Machine-learning estimates, not calculations

estimated HSE06 run on 4H-SiC (P6₃mc, No. 186), C vacancy defect adjacent to interstitial Mn finished: E_bind (Vac_C× + Mnᵢ• ⇌ (Vac_C-Mnᵢ)•, positive = bound) = 3.27 eV